Estimates for ideal, clean interfaces

Within ML-predicted r2SCAN+rVV10, Pm-3m SrTl(110) on Cmc21 Ag2GeS3(110) (remark: this method failed a lab check: work of separation) is found to have a work of separation of 1.54 J/m².

Within ML-predicted r2SCAN+rVV10, β′-NbRu (101)/rhombohedral PdCoO₂ (0001) is found to have a work of separation of 5.62 J/m².

Within ML-predicted r2SCAN+rVV10, cubic scandium arsenide (100)/hexagonal magnesium (101̄0) is found to have a work of separation of 1.06 J/m².

Within ML-predicted r2SCAN+rVV10, hexagonal thulium (101̄0)/monoclinic lanthanum niobate (010) (remark: this method failed a lab check: work of separation) is found to have a work of separation of 1.91 J/m².

Within ML-predicted r2SCAN+rVV10, MAX-phase Ti₂AlN (0001)/rhombohedral yttrium oxyfluoride (011̄2) (remark: this method failed a lab check: work of separation) is found to have a work of separation of 1.79 J/m².

cubic HoTl (100)/delafossite PtCoO₂ (0001) was studied in ML-predicted r2SCAN+rVV10, where its work of separation equals 5.92 J/m².

Within ML-predicted r2SCAN+rVV10, I4/mmm Ca4Sb2O(001) on P212121 BaSiO3(001) is found to have a work of separation of 0.97 J/m².

body-centered tetragonal indium (110)/orthorhombic hafnium pentatelluride (010) was studied in ML-predicted r2SCAN+rVV10, where its work of separation equals 0.38 J/m².

Within ML-predicted r2SCAN+rVV10, tetragonal cobalt distannide (110)/rhombohedral lanthanum aluminate (101̄4) (remark: this method failed a lab check: work of separation) is found to have a work of separation of 0.87 J/m².

AlB2-type ytterbium disilicide (112̄0)/cubic Ta₃Al₂C (100) was studied in ML-predicted r2SCAN+rVV10, where its work of separation equals 2.92 J/m².

Within ML-predicted r2SCAN+rVV10, rhombohedral nickel subsulfide (101̄1)/zircon-type zirconium silicate (110) (remark: this method failed a lab check: work of separation) is found to have a work of separation of 0.54 J/m².

Within ML-predicted r2SCAN+rVV10, Fm-3m MgSe(100) on Pm-3m BaZrO3(100) is found to have a work of separation of 0.68 J/m².

the palladium (111)/sodium chloride (110) (rock salt structure) interface was studied in ML-predicted r2SCAN+rVV10 (remark: this method failed a lab check: a work of adhesion's change between two substrates), where its work of separation equals 0.73 J/m².

Pa-3 PdAs2(110) on P42/mnm CrO2(100) was studied in ML-predicted r2SCAN+rVV10, where its work of separation equals 1.26 J/m².

Within ML-predicted r2SCAN+rVV10, tetragonal BaNb₄O₆ (001)/α-Pt₂Si (101) is found to have a work of separation of 1.43 J/m².

rock-salt holmium monosulfide (100)/orthorhombic molybdenum trioxide (100) was studied in ML-predicted r2SCAN+rVV10 (remark: this method failed a lab check: work of separation), where its work of separation equals 1.84 J/m².